Estimates for ideal, clean interfaces

| formula | functional | remark | work of separation [J/m2] |
|---|---|---|---|
| TaB$_{2}$(0001)/BaBr$_{2}$(001) | ML-estimated r2SCAN+rVV10 | this method failed a lab check: work of separation | 0.75 |
| Ta(110)/ZnAl$_{2}$S$_{4}$(110) | ML-estimated r2SCAN+rVV10 | this method failed a lab check: work of separation | 2.18 |
| P3121 BeF2(10-10) on Fm-3m Li2S(110) | ML-estimated r2SCAN+rVV10 | - | 0.85 |
| NbB(111)/BaAu$_{2}$O$_{4}$(112) | ML-estimated r2SCAN+rVV10 | this method failed a lab check: work of separation | 4.21 |
| PtSi(100)/Ba$_{2}$BiSbO$_{6}$(0001) | ML-estimated r2SCAN+rVV10 | this method failed a lab check: work of separation | 1.94 |
| TaN(10$\bar{1}$0) (P$\bar{6}$m2)/BaMg$_{2}$Bi$_{2}$(0001) | ML-estimated r2SCAN+rVV10 | this method failed a lab check: work of separation | 0.89 |
| MnPt(001)/HgCdTe$_{2}$(001) [zincblende (100)] | ML-estimated r2SCAN+rVV10 | this method failed a lab check: work of separation | 1.46 |
| P4/mmm FeNi(100) on P21/m TaSe3(001) | ML-estimated r2SCAN+rVV10 | - | 2.12 |
| LaRhO$_{3}$(110)/RbNdO$_{2}$(0001) | ML-estimated r2SCAN+rVV10 | - | 1 |
| NiSi$_{2}$(111)/CuS(0001) | ML-estimated r2SCAN+rVV10 | - | 2.08 |
| Pd$_{4}$S(100)/Ta$_{3}$N$_{5}$(110) | ML-estimated r2SCAN+rVV10 | this method failed a lab check: work of separation | 2.14 |
| LaZn(110)/Pt$_{3}$Si(110) | ML-estimated r2SCAN+rVV10 | - | 3.36 |
| TiSi$_{2}$(001) (Cmcm)/Ti$_{8}$Se$_{3}$(20$\bar{1}$) | ML-estimated r2SCAN+rVV10 | - | 3.64 |
| Nb$_{2}$B$_{3}$(010)/rhombohedral BaTiO$_{3}$(11$\bar{2}$0) | ML-estimated r2SCAN+rVV10 | this method failed a lab check: work of separation | 2.04 |
| Co$_{2}$FeAl(111)/TaAs$_{2}$(20$\bar{1}$) | ML-estimated r2SCAN+rVV10 | - | 2.97 |
| InGaP$_{2}$(112) [zincblende (110)]/Si$_{3}$Ge(112) [diamond structure (110)] | ML-estimated r2SCAN+rVV10 | - | 2.58 |